Estimates, from a fitted model

Columns: ML-estimated Debye temperature [K]; ML-estimated linear thermal expansion coefficient [10⁻⁶/K]; ML-estimated bulk modulus [gigapascals]
BaAg2SnS2Se2 172 15 35
ordered Sn0.25Ge0.75 304 6.5 68
Al0.97V0.03 447 19 80
Mn-Nb-Ti compound MnNbTi 369 9 170
F4Se 184 36 11
K3InAl5 287 25 33
Cu0.6Rh0.4 370 12 180
Cr-Ru compound Cr0.76Ru0.24 491 9 220